Crystal, Symmetry, Theory, Elastic modulus c66 [GPa]
tetragonal Ca₂Rh₃MnSi₄, "P4̄m2, no. 115", ML-r²SCAN, 49.7